| Crystal | Symmetry | Case | Method | Remark | Result |
|---|---|---|---|---|---|
| monoclinic Ge2 Sb1 Te8 Y3 | C2/m | - | ML-DFT-r2SCAN | without LO-TO splitting | top optical phonon 187 cm⁻¹ |
| tetragonal Ca1 Rh1 Ru1 Si2 | I4̄m2 | - | ML-DFT-r2SCAN | - | plasma frequency 4.28 eV |
| Sr4AuSb2 | R-3m | (10-14) surface | ML-r2SCAN+rVV10 | - | work function 2.68 eV |
| monoclinic Ga2 In2 Sr3 | C2/m | (001) surface | ML-DFT-r2SCAN | - | work function 2.99 eV |
| amorphous SiO₂/HfO₂ gate stack with 50% Ge–50% V oxide dipole layer | - | - | ML-DFT-r2SCAN | a learned potential made the glass; this method failed a lab check; the HfO2 is largely crystalline | threshold shift -0.179 V |
| SrZn15SiGe15Sb32 | P-4 | - | ML-HSEsol | - | estimated band gap 0.38 eV |
| SrSnO₃/SrZrO₃, (001) orientation, at the in-plane lattice constant of NdScO₃ | - | - | an ML model of a dielectric-dependent hybrid+SOC | this method failed a lab check | electron barrier from the first layer into the second 1.68 eV |
| LiAg3Mn2O6 | C2/m | (10-1) surface | ML-r2SCAN+U | - | ionization potential 5.52 eV |
| monolayer PdSe₂ supported on Cu(100) | - | - | ML-r2SCAN+rVV10 | - | unrelaxed work of separation 2.01 J/m² |
| cubic Mg3 Te4 Zn1 | P4̄3m | neutral Te vacancy (V_Te), under tellurium-rich conditions | ML-r2SCAN+rVV10 | - | defect formation energy 3.82 eV |
| HfC | Fm-3m | - | ML-DFT-r2SCAN | without LO-TO splitting | top optical phonon 384 cm⁻¹ |
| RbGaP2 | P21 | (102) surface | ML-DFT-r2SCAN | - | surface energy 0.38 J/m² |
| monoclinic Bi3 S8 Y1 | Cm | (131) surface | ML-r2SCAN+rVV10 | - | surface energy 0.47 J/m² |
| β-Ga₂O₃/β-AlₓIn₁₋ₓGaO₃ (x = 0.5), (001) orientation, at the in-plane lattice constant of β-Al₁.₂₅Ga₀.₇₅O₃ | - | - | an ML model of a dielectric-dependent hybrid+SOC | this method failed a lab check | electron barrier from the first layer into the second -0.13 eV |
| cubic Ir3 Rh1 | Pm3̄m | (221) surface | ML-DFT-r2SCAN | - | work function 5.15 eV |
| triclinic Mn2 Na4 O9 | P1 | - | ML-DFT-r2SCAN | - | static permittivity 6.8 |
| ThTe₂ homobilayer | - | - | ML-r2SCAN+rVV10 | this method failed a lab check | work of separation 0.255 J/m² |
| film of a-AlGaO₃ on InGaAs₂ | - | - | ML-r2SCAN with hybrid band edges | a learned potential made the glass; this method failed a lab check | electron barrier 1.65 eV |
| rhombohedral La6 Mn4 Ru2 Tm9 | R3̄m | - | ML-DFT-r2SCAN | - | shear modulus 24.8 GPa |
| a-Si-Mg-O-N (cation ratio Si:Mg = 73:27, N/(N+O) = 0.53) | - | - | ML-r2SCAN+rVV10 | a learned potential made the glass | density 2.85 g/cm³ |
| Ba3Sr4O7 | Immm | interstitial Ba | ML-r2SCAN with HSE06 band edges | further charges may be stable | transition level above valence band (+1/0) 3.88 eV |
| a-Si–As–Sb–S (10 at.% Si, 7 at.% As, 36 at.% Sb and 47 at.% S) | - | - | ML-r2SCAN+D3 | a learned potential made the glass | formation energy -0.27 eV/atom |
| hexagonal Ac1 Pt1 Sb1 | P6₃/mmc | - | ML-DFT-r2SCAN | - | bulk modulus 88 GPa |
| a-SiScOx (Si:Sc = 70:30) | - | - | ML-DFT-r2SCAN | a learned potential made the glass | formation energy -3.11 eV/atom |
| Hf4NiPd3F28 | C2/c | - | ML-r2SCAN+rVV10 | - | energy of formation -2.94 eV per atom |
| a-TiBZnOx (Ti:B:Zn = 74:22:4) | - | - | ML-DFT-r2SCAN | a learned potential made the glass | static dielectric constant 22.4 |
| monoclinic B1 O4 Ta1 | P2/c | neutral B vacancy (V_B), under boron-rich conditions | ML-DFT-r2SCAN | - | defect formation energy 10.11 eV |
| hexagonal Hf1 N6 Zr5 | P6₃/mcm | (112̄2) surface | ML-DFT-r2SCAN | - | work function 3.28 eV |
| P4/mmm CuAu(101) on Pm-3m CuAu3(110) | - | - | ML-r2SCAN+rVV10 | this method failed a lab check | work of separation 2.74 J/m² |
| Pt₃Sn(111) coating on ReB₂(112̄0) (rhenium diboride structure) | - | - | ML-r2SCAN+rVV10 | this method failed a lab check | work of separation 4.16 J/m² |
| orthorhombic Al1 Au13 Sr1 V9 Zn1 | Pmmm | - | ML-DFT-r2SCAN | - | mean linear thermal expansion at 300 K 13.2 ppm/K |
| InₓGa₁₋ₓSb (x = 0.1875)/In₀.₁₈₇₅Ga₀.₈₁₂₅As₀.₀₆₂₅Sb₀.₉₃₇₅, (110) orientation, at the in-plane lattice constant of In₀.₆₂₅Al₀.₃₇₅As | - | - | ML-HSE06+SOC | this method failed a lab check | electron barrier from the first layer into the second 0.01 eV |